Machine-learning estimates for materials that may not exist

formula, symmetry, case, theory, remark, result
Ba4SiTe2, No. 122, "paired Ba-on-Si and Si-on-Ba antisites, charge: 0", ML-r2SCAN, -, E_f (close antisite pair) 4.41 eV
Mg4ZrPdPb2O12, No. 2, -, ML-r2SCAN, -, valence-band hole effective mass 2.96 m₀
Zr (0001)/AlF3 (10−10) (rhombohedral trifluoride structure) stack, -, -, ML-r2SCAN+rVV10 with HSE06 band edges, -, φBn 3.14 eV
Y3ONS2, No. 12, S_N center, ML-HSE06, further charges may be stable, trap level Et − Ev (0/1+) 3.19 eV
Rh, Fm-3m, dilute Ga solute, ML-r2SCAN, -, heat of solution with respect to the pure elemental solute -1.23 eV
β-Al0.25Ga1.75O3/β-Al0.5In0.5GaO3 on β-AlGaO3(001), -, -, an ML model of a dielectric-dependent hybrid with spin–orbit coupling, this method failed a lab check, valence band offset of the first layer with respect to the second layer -0.32 eV
AgTl7U2O10, No. 1, -, ML-G0W0@HSE06 with spin-orbit coupling, -, estimated band gap 2.94 eV
InGaAs2 channel with an a-B0.6Mg0.4O1.3 dielectric, -, -, ML-r2SCAN with hybrid band edges, a learned potential made the glass; this method failed a lab check, conduction band offset (insulator relative to the semiconductor) 4.05 eV
Cs3Fe2CuGe3Se9, P-1, -, ML-r2SCAN, without LO-TO splitting, highest phonon wavenumber at q = 0 (without LO–TO splitting) 308 cm⁻¹
LaYC3, No. 199, -, ML-r2SCAN, -, modulus of rigidity (G) 41.8 GPa
PdSb, P-1, (001) surface, ML-r2SCAN, -, specific surface energy 0.67 J/m²
"Ba0.5Sr0.5HfO3/La0.5Y0.5ScO3 interface, coherently strained to (001)-oriented SrTiO3", -, -, an ML model of a dielectric-dependent hybrid with spin–orbit coupling, this method failed a lab check, valence band offset of the first layer with respect to the second layer -0.49 eV
ZnGa2O4 (110)/WS2 (0001) junction, -, -, ML-r2SCAN+rVV10, this method failed a lab check, W_sep 0.34 J/m²
Lu3GdO6, No. 148, "V_Lu× center, Lu-rich conditions", ML-r2SCAN, -, ΔEf 13.89 eV
Sr10SnAs12Pt12 (110), No. 99, -, ML-r2SCAN, -, workfunction 3.62 eV
amorphous Sn40In36Zr14Al10 oxide, -, -, ML-r2SCAN+rVV10, a learned potential made the glass, formation energy per atom -2.18 eV per atom
ScRu on Si(001), -, -, ML-r2SCAN, -, interface energy -0.65 J/m²
"glassy Al–B–Si–O–N (28.1 at.% Al, 7.8 at.% B, 7.3 at.% Si, 33.5 at.% O and 23.3 at.% N)", -, -, ML-r2SCAN with HSE06's shift, a learned potential made the glass; this method failed a lab check, estimated optical band gap (Tauc) 4.98 eV
amorphous Y61Hf21Si10La8 oxide, -, -, ML-r2SCAN+rVV10, a learned potential made the glass, elastic modulus 113 GPa
Mn2Ga2NiGe6Mo3, No. 166, -, ML-r2SCAN, -, formation energy -0.12 eV per atom
SrPr2CuO5, No. 140, T/K = 300, ML-r2SCAN, -, lattice thermal conductivity κl in the absence of isotopic disorder 2.64 W/m-K
"β-(Al0.75In0.25)2O3/β-Ga2O3 interface, coherently strained to (001)-oriented β-Al1.25In0.5Ga0.25O3", -, -, an ML model of a dielectric-dependent hybrid with spin–orbit coupling, this method failed a lab check, conduction band offset of the second layer with respect to the first layer -0.80 eV
Fe4Sc4GaIn7O24, No. 2, -, ML-HSE06, -, static dielectric constant 19.6
Ag2LiGdHF5, No. 156, -, ML-r2SCAN, -, modulus of rigidity (G) 16.9 GPa
AlAs0.375Sb0.625/In0.3125Al0.25Ga0.4375As0.4375Sb0.5625 on InP(001), -, -, ML-HSE06 with spin–orbit coupling, this method failed a lab check, valence band offset of the first layer with respect to the second layer -0.37 eV
"P4/mmm FeNi(101) on Cmcm NbB(010), fit 3", -, -, ML-r2SCAN+rVV10, this method failed a lab check, W_sep 4.47 J/m²
KNaZnF4 (11-20), No. 173, -, ML-r2SCAN, -, ionization energy 7.21 eV
K3Fe2Cl9, P-3m1, "(01-13) surface, from the bulk band edges", ML-r2SCAN+U+rVV10, -, ionization energy 7.41 eV
Ta3Ti2Fe6Ge4Pd10, P-42m, -, ML-r2SCAN, -, formation energy -0.31 eV per atom
MnGaB, No. 63, -, ML-r2SCAN, -, bulk modulus K 115 GPa
"InAlP (In content 75%)/CdSe interface, coherently strained to (001)-oriented GaAs", -, -, ML-HSE06 with spin–orbit coupling, this method failed a lab check, conduction band offset of the second layer with respect to the first layer -0.82 eV
Ba4MgSi2N6, No. 70, -, ML-r2SCAN, -, static dielectric constant 22.3